# Surrogate-model predictions for possibly hypothetical materials

Within ML-r2SCAN meta-GGA, RbInSeO₄ (space group P6₃) is found to have an effective mass (holes) of 7.9 m₀.